A fitted model's guesses for known or invented materials (not first-principles results).

Calculations on orthorhombic BaPr₂ZnO₅ [Pnma, orthorhombic] with ML-DFT-r2SCAN yield a mean linear CTE at room temperature of 12 10⁻⁶/K.
With ML-DFT-r2SCAN, we obtain for Lu2S3 [I41/amd] a mean linear CTE at room temperature of 8 10⁻⁶/K.
Calculations on hexagonal Mn₃B₈ [P6₃/mmc, hexagonal] with ML-DFT-r2SCAN yield a mean linear CTE at room temperature of 6 10⁻⁶/K.
With ML-r²SCAN, quasi-harmonic to first order, we obtain for BiB4PRu6 [P3m1] a mean linear thermal expansion coefficient at room temperature from r2SCAN of 7 10⁻⁶/K.
Calculations on hexagonal BTe [P6₃/mmc, hexagonal] with ML-r²SCAN+rVV10 yield a mean linear CTE at room temperature of 8 10⁻⁶/K.
With ML-r²SCAN, quasi-harmonic to first order, we obtain for orthorhombic Y₂Hf₃CoCu₄Si₅ [Amm2, orthorhombic] a mean linear thermal expansion coefficient at room temperature from r2SCAN of 10 10⁻⁶/K.
With ML-DFT-r2SCAN, we obtain for trigonal trisilicon tetranitride [P31c, trigonal] a mean linear CTE at room temperature of 1 10⁻⁶/K.
With ML-DFT-r2SCAN, we obtain for Ba3CuSb2O9 [P63/mmc] a mean linear CTE at room temperature of 13 10⁻⁶/K.
Calculations on monoclinic Ti₄C₂O [C2/m, monoclinic] with ML-DFT-r2SCAN yield a mean linear CTE at room temperature of 6 10⁻⁶/K.
Calculations on B2CuO4 [I4/mmm] with ML-DFT-r2SCAN yield a mean linear CTE at room temperature of 5 10⁻⁶/K.
With ML-r²SCAN, quasi-harmonic to first order, we obtain for Y2Ti6Fe4C3N9 [R-3m] a mean linear thermal expansion coefficient at room temperature from r2SCAN of 8 10⁻⁶/K.
Calculations on tetragonal NaRh₂As₂ [I4/mmm, tetragonal] with ML-r²SCAN, quasi-harmonic to first order yield a mean linear thermal expansion coefficient at room temperature from r2SCAN of 16 10⁻⁶/K.
Calculations on orthorhombic Li₃Sr₂Sn₅ [Ibam, orthorhombic] with ML-DFT-r2SCAN yield a mean linear CTE at room temperature of 22 10⁻⁶/K.
With ML-r²SCAN, quasi-harmonic to first order, we obtain for tetragonal distrontium stannate [I4/mmm, tetragonal] a mean linear thermal expansion coefficient at room temperature from r2SCAN of 10 10⁻⁶/K.
Calculations on B6IrRu3 [P-31m] with ML-r²SCAN, quasi-harmonic to first order yield a mean linear thermal expansion coefficient at room temperature from r2SCAN of 5 10⁻⁶/K.
With ML-r²SCAN+rVV10, quasi-harmonic to first order, we obtain for cubic SrBa₃S₄ [P4̄3m, cubic] a mean linear thermal expansion coefficient at room temperature from r2SCAN of 8 10⁻⁶/K.
Calculations on trigonal Sm₂GdGa₉Ni₃ [P3, trigonal] with ML-r²SCAN, quasi-harmonic to first order yield a mean linear thermal expansion coefficient at room temperature from r2SCAN of 13 10⁻⁶/K.
With ML-r²SCAN+rVV10, quasi-harmonic to first order, we obtain for NaC3 [P-3m1] a mean linear thermal expansion coefficient at room temperature from r2SCAN of 23 10⁻⁶/K.
Calculations on La3Au3S4 [I-43d] with ML-r²SCAN, quasi-harmonic to first order yield a mean linear thermal expansion coefficient at room temperature from r2SCAN of 17 10⁻⁶/K.
Calculations on Sr2CO4 [P4122] with ML-DFT-r2SCAN yield a mean linear CTE at room temperature of 13 10⁻⁶/K.
Calculations on orthorhombic Si₂CO₂ [Cmc2₁, orthorhombic] with ML-r²SCAN, quasi-harmonic to first order yield a mean linear thermal expansion coefficient at room temperature from r2SCAN of 2 10⁻⁶/K.
Calculations on tetragonal copper aluminium ditelluride [I4̄2d, tetragonal] with ML-r²SCAN+rVV10 yield a mean linear CTE at room temperature of 8 10⁻⁶/K.
Calculations on monoclinic AsP₄ [C2/c, monoclinic] with ML-DFT-r2SCAN yield a mean linear CTE at room temperature of 11 10⁻⁶/K.
Calculations on trigonal CaIrSiO₆ [P3̄1c, trigonal] with ML-DFT-r2SCAN yield a mean linear CTE at room temperature of 6 10⁻⁶/K.